Estimates, from a fitted model

For each compound: ML-estimated lattice constant a [Å]; ML-estimated mean atomic volume [Å³ per atom]; ML-estimated highest Γ-point phonon frequency [cm⁻¹]
Ga0.1Zr0.9NbGe (I4/mmm, No. 139) 5.176 18.1 300
W4NaK7O16 (P6_3mc, No. 186) 8.87 17.8 960
Bi0.25Y0.75BrO (P4/nmm) 4.129 19.8 570
Rh2Dy0.98Ho0.02Sn (I4/mmm, No. 139) 6.51 17.9 220
RbMoCl3 (P63/mmc) 8.87 28 350
Ag1.48Na1.52YCl6 (R-3) 9.41 26 290
Pt7Ga3 (Im-3m, No. 229) 5.389 14.8 230
Mn7Ag3 (P63/mmc) 3.413 15.7 260
TbCd4Al8 (I4/mmm, No. 139) 8.92 19.3 310
MgCdC4S4N4 (I-4, No. 82) 11.43 20 2000
Ge2Ru2Se (I4/mmm) 4.999 16.4 320
Ca0.05Ti0.95NiSn (F-43m) 6.059 17.5 270
MnCo2Sn2S2 (R-3m) 5.712 16.7 370
Os2Sn2Yb (I4/mmm, No. 139) 4.570 20 250
Zn0.98Mo0.02O (P6_3mc, No. 186) 3.241 12.1 570
PtZrLa (Im-3m, No. 229) 6.93 24 180
Ni0.2Pd0.8 (Fm-3m, No. 225) 3.711 14.1 230
CdHgSr (P6_3/mmc, No. 194) 5.229 28 140
Os0.51Ru0.49 (P6_3/mmc, No. 194) 2.659 13.8 230